According to ML-r²SCAN, an orthorhombic Gd$_4$GaSe$_2$(1 3 0) slab (space group Cmcm) has a work function of 3.17 eV.

According to ML-r²SCAN, Cs3Nb2SbS6F6 (space group P2/c) has a static dielectric constant of 8.9.